Values estimated by a neural network for known or invented materials (not simulated directly)

Task: estimate the ML-r2SCAN+U result for Ca2TaV2CO11 (space group P21/c).
Answer: predicted direct-gap volume deformation potential aV 0.76 eV